# Estimates from a network trained on simulations for possibly hypothetical materials

We ran ML-r2SCAN+rVV10 with HSE06 band edges on InGaP₂(112) [zincblende (110)] deposited on Mg₂GeO₄(110) and found that its VBO (film − the substrate) is 2.9 eV. We ran ML-r2SCAN+rVV10 with HSE06 band edges on ZrSe₃(001) deposited on InGaSb₂(100) [zincblende (110)] and found that its VBO (film − the substrate) is -0.9 eV. We ran ML-r2SCAN+rVV10 with HSE06 band edges on Pm-3m Ca3BiN(100) on R-3c LaAlO3(01-12) and found that its VBO (film − the substrate) is 3.5 eV. When cubic GaN(100) deposited on Na₃AgO₂(110) is calculated with ML-r2SCAN+rVV10 with HSE06 band edges, the VBO (film − the substrate) is 0.1 eV. When AgAlS₂(101) deposited on RbTbSe₂(101̄1) is calculated with ML-r2SCAN+rVV10 with HSE06 band edges (remark: 4f levels left out), the VBO (film − the substrate) is -0.5 eV. When Cu₂WS₄(001) deposited on SrTiO₃(110) is calculated with ML-r2SCAN+rVV10 with HSE06 band edges, the VBO (film − the substrate) is 0.6 eV. We ran ML-r2SCAN+rVV10 with HSE06 band edges on Ca₃WO₆(101̄) deposited on SnO₂(100) and found that its VBO (film − the substrate) is -0.1 eV. When hexagonal ZnS(101̄0) [4H polytype] deposited on Ba₃P₄(010), fit 2 is calculated with ML-r2SCAN+rVV10 with HSE06 band edges, the VBO (film − the substrate) is -1.8 eV.